Surrogate-model predictions

With ML-estimated HSE06, we obtain for Ta occupying one Zr site adjacent to C on the Zr sublattice in Hf0.5Zr0.5O2 in hafnia's polar orthorhombic form, with Hf and Zr in alternate (001) planes (remark: shallow levels aren't counted) an energy of the +1/-1 transition above the valence band top of 4.22 eV.
With ML-HSE06, we obtain for a C atom at an interstitial site next to a Mn_i interstitial in hexagonal GaN (remark: shallow levels aren't counted) a ε(+2/+1) referenced to the valence band edge of 1.2 eV.
With ML-predicted HSE06, we obtain for the nearest-neighbour configuration of a single Cu interstitial and the Fe_Al substitutional defect in α-Al2O3 (remark: shallow levels aren't counted) a (+2/+1) level measured from the valence band maximum of 2.63 eV.
With ML-predicted HSE06, we obtain for the Ti_Hf-Cr_i complex in monoclinic HfO2 (remark: shallow levels aren't counted) a ε(+3/+2) − E_V of 2.08 eV.
With ML-HSE06, we obtain for Zn on the Si sublattice immediately neighbouring O at an interstitial site in α-quartz SiO2 (remark: shallow levels aren't counted) a thermodynamic -1/-2 level above the valence band of 4.36 eV.
With surrogate HSE06, we obtain for La on Zr's site next to Mn on Zr's site in monoclinic ZrO2 (remark: shallow levels aren't counted) a ε(+2/+1) above the valence band maximum of 0.37 eV.
Calculations on the Zn_Al-Cl_i complex in wurtzite AlN with ML-predicted HSE06 (remark: shallow levels aren't counted) yield a position of the 0/-1 level above the VBM of 3.81 eV.
With ML-estimated HSE06, we obtain for a nearest-neighbor pair of a Mn interstitial and La substituting for Hf in HfSiO4 (I41/amd) (remark: shallow levels aren't counted) a +3/+2 level relative to the VBM of 1.53 eV.
With ML-estimated HSE06, we obtain for the Sc_Si-H_i pair in 4H-SiC (remark: shallow levels aren't counted) a thermodynamic charge transition level (0/-2) from the valence band of 2.62 eV.
With ML-predicted HSE06, we obtain for substitutional C on the O sublattice next to Ti on the Mg site in rock-salt MgO (remark: shallow levels aren't counted) a thermodynamic +1/0 level above the valence band of 2.86 eV.
Calculations on Cl on Si's site next to interstitial Co in c-Si with estimated HSE06 (remark: shallow levels aren't counted) yield a thermodynamic charge transition level (+2/+1) from the valence band of 0.38 eV.